Estimates, from a fitted model

For each compound: ML-estimated bandgap [eV]; ML-estimated Vickers hardness [GPa]; ML-estimated relative permittivity
LiTa2PS10 | 1.89, 2.4, 9.1
Ca9EuSi7N16 | 2.81, 13, 13.6
Fe0.8Al0.2Cl3 | 2.36, 1.5, 5.6
KBi2Sb3O11 | 3.16, 6.9, 19.4
Bi2Mo0.9W0.1O6 | 2.56, 3.8, 43.5
Tb(GaS2)3 | 2.73, 4.0, 13.2
Sr4Sb3ClO8 | 3.41, 3.0, 10.6
Rb4FeI6 | 2.80, 0.54, 5.8
Sr2MgCrO6 | 1.52, 9, 18.9
CsI0.3Br0.7 | 6.43, 0.19, 6.5
RbTe2Al | 2.61, 1.0, 8.2
Ca2MgAs2 | 1.74, 4.5, 14.1
CsSmCdS3 | 3.11, 1.9, 11.4
CaCoSO | 1.68, 3.7, 11.8
BaMg2As2 | 1.55, 4.1, 13.8
Co0.98Zn0.02Cl2O6 | 4.44, 2.1, 4.84
SrY2ZnO5 | 4.78, 8, 17.7
B8Ca3LaLi3O18 | 6.45, 7.0, 8.8
Cu0.75Ag0.2Al0.9Ta0.1Te2 | 1.67, 2.4, 9.8
Cr(SbO3)2 | 1.97, 10, 12.5
Ga4Zr3O12 | 4.87, 14, 17.0
Sc6.75In2.25AgTe14 | 0.52, 2.1, 19.7
CsInGeCl6 | 3.75, 0.8, 9.3
Cd3Ir2MoO10 | 1.08, 6.5, 21.6
TlOs2S4Cl6 | 1.57, 1.5, 7.2
AgSb0.5As0.5Te2 | 0.53, 0.77, 78
GaTeRu | 0.73, 4.7, 20.1
KInSiS4 | 3.39, 1.9, 8.6
CaScAgS3 | 2.33, 2.2, 17.0
Rb3SbS3 (P2_13, No. 198) | 2.77, 0.74, 7.6
Na2PtC4I2N4 | 3.12, 1.4, 6.1
BaAgBiSe3 | 0.98, 1.2, 32.4